Estimates, from a fitted model

For each compound: ML-estimated m_e* [m₀]; ML-estimated bulk modulus [GPa]; ML-estimated highest phonon frequency [cm⁻¹]; ML-estimated Debye temperature [K]; ML-estimated atomic volume [Å³]
Sm3CuSbO4 1.0 105 525 308 16.88
Mo3Ho9S22 1.2 75 441 287 20.4
Dy1.8La0.2Zr2O7 0.9 171 785 516 13.27
Ga5CuS8 0.27 58 397 323 20.5
SrHfAs2O8 0.61 62 961 362 14.53
Rb3Nb9(TeO8)4 1.2 73 939 342 15.17
Pb0.99Eu0.01Te 0.055 41.0 32.9 168 33.3
K0.5Na1.5BaMo2O8 5.4 43.4 922 316 15.76
RbSrSb 0.22 21.4 134 165 42.1
Cs11Cd2Sb5 0.36 14.2 177 109 46.2
LiBiCl4 1.0 25.2 326 180 24.9
Si0.5Ge0.5O2 0.53 45.4 1077 458 12.83
Cd0.19Zn0.81S 0.22 73 342 310 20.7
Sr1.3Ca0.7ZnSb2 (No. 194) 0.29 40.8 212 232 30.0
Pd0.1Mo0.9Se1.7Te0.32 1.0 49.3 352 225 21.2
Pb0.5Sn0.5Se 0.077 48.2 67.0 184 27.7
Zn2.41Cd1.59Se4 0.13 59 226 227 24.7
Zn2Ge 0.14 71 188 321 17.98
Sn2CdF6 0.9 23.4 493 202 16.83
CrAsS3 1.3 35.1 411 291 19.35
Ba3As2S8 0.69 33.9 446 228 26.7
HgSb2O4 0.9 36.4 683 177 17.12
Cd1.45In1.1Sn0.4365Co0.0135O4 0.19 161 643 367 12.84
NaHgP 0.10 40.5 272 194 22.3
Ho3Al2Ga2Sb7 0.25 66 262 241 25.8
Tb2ZrTc2O9 1.8 167 800 472 12.24
K3Sb5Pb2O16 0.44 108 770 425 14.34
NaInHg2O4 0.42 72 665 222 14.88
Al2Fe2.31Co0.69Si3 1.6 163 509 625 12.50
CaMg2P2 0.45 58 321 470 21.7
BaCa2Se3 0.46 46.8 212 267 29.3
Yb3Ta2Se9 1.5 46.3 235 177 24.5